Estimated by a model fitted to DFT

ML-estimated r²SCAN+rVV10 run on TaMoN(001) [P4/nmm] covered by PaAs2(001) [P4/nmm] finished: work of separation = 1.15 J/m²
ML-estimated r²SCAN+rVV10 run on CaCd2As2(0001) [P-3m1] covered by La(111) [Fm-3m] (remark: this method failed a lab check: work of separation) finished: work of separation = 1.85 J/m²
ML-estimated r²SCAN+rVV10 run on Pa-3 CuS2(110) on P-3m1 Pr2O2Se(01-11) (remark: this method failed a lab check: work of separation) finished: work of separation = 0.94 J/m²
ML-estimated r²SCAN+rVV10 run on LaGa2(10-11) [P6/mmm] covered by CoPt(100) [P4/mmm] finished: work of separation = 3.42 J/m²
ML-estimated r²SCAN+rVV10 run on MnF2(100) [P42/mnm] covered by Ca3SiO(100) [Pnma] finished: work of separation = 1.69 J/m²
ML-estimated r²SCAN+rVV10 run on AlGaN2(110) [Pmc21] [wurtzite (10-10)] covered by Ba4Sb2O(101) [I4/mmm] finished: work of separation = 1.41 J/m²
ML-estimated r²SCAN+rVV10 run on YZn(110) [Pm-3m] covered by Na(110) [Im-3m] finished: work of separation = 0.94 J/m²
ML-estimated r²SCAN+rVV10 run on Mn2Au(110) [I4/mmm] covered by Pd(111) [Fm-3m] finished: work of separation = 3.93 J/m²
ML-estimated r²SCAN+rVV10 run on P43212 Cu2S(101) on C2/m Gd3BiO3(100) finished: work of separation = 1.14 J/m²
ML-estimated r²SCAN+rVV10 run on LaCuO3(01-12) [R-3c] covered by TaIr3(100) [Pm-3m] finished: work of separation = 5.94 J/m²
ML-estimated r²SCAN+rVV10 run on Ta2N(10-10) [P-31m] covered by Ta2Te3(20-1) [C2/m] finished: work of separation = 1.53 J/m²
ML-estimated r²SCAN+rVV10 run on RbLaO2(10-14) [R-3m] covered by LaFeO3(100) [Pnma] finished: work of separation = 0.79 J/m²
ML-estimated r²SCAN+rVV10 run on Na3P(10-10) [P63/mmc] covered by Nd(0001) [P63/mmc] (remark: this method failed a lab check: work of separation) finished: work of separation = 0.78 J/m²
ML-estimated r²SCAN+rVV10 run on Ba2SnO4(001) [I4/mmm] covered by Nb3Te(100) [Pm-3n] (remark: this method failed a lab check: work of separation) finished: work of separation = 1.37 J/m²
ML-estimated r²SCAN+rVV10 run on NaErS2(0001) [R-3m] covered by Zr(10-11) [P63/mmc] (remark: this method failed a lab check: work of separation) finished: work of separation = 1.23 J/m²
ML-estimated r²SCAN+rVV10 run on Fm-3m HoTe(100) on Fm-3m Na2Se(111) (remark: this method failed a lab check: work of separation) finished: work of separation = 0.36 J/m²